Estimates, from a fitted model

For each compound: ML-estimated C12 [GPa]; ML-estimated volume per atom [Å³]; ML-estimated Debye temperature [kelvin]; ML-estimated Vickers hardness [GPa]; ML-estimated Young's modulus [GPa]
PCu = 66 15.09 346 4.18 120
Ge3As2O11 = 44.6 12.64 443 6.9 110
Nb0.62W0.38 = 160 17.10 303 3.84 180
NCa3 = 19.2 28.7 274 1.83 31
PbZn0.2Nb0.8O3 = 73 13.75 305 4.78 110
Ti(TeO4)2 = 40.9 11.97 493 8.4 190
PbMg0.7Nb0.3O3 = 79 12.94 358 5.7 150
SBr6 = 5.5 32.1 116 0.53 12
Rb2VZnFeO6 = 45.2 15.88 322 4.22 63
Yb2OsAl4Ge2 = 55 18.62 303 5.4 130
Fe0.4Mo0.6 = 159 13.77 444 10.8 270
ZnFe2S4 = 62 18.16 344 2.95 80
MnNb2Pb3O9 = 77 13.66 326 4.58 130
Mg3Nd2Ge3O12 = 87 12.31 490 8.3 160
CeRe2 = 136 19.23 186 6.2 120
Ca2.8397Sr0.1183Mn0.003Fe0.099Al1.94Si3O12 (No. 230) = 92 10.47 809 15.3 260